## Na7Li2As3Br18 (P-31m)
ML-r²SCAN+rVV10 results
electron band mass: 0.95 mₑ

## Cd2FeHg2Pb2I15Cl4 (P21/c)
ML-r²SCAN+U+rVV10 results
electron band mass: 10.1 mₑ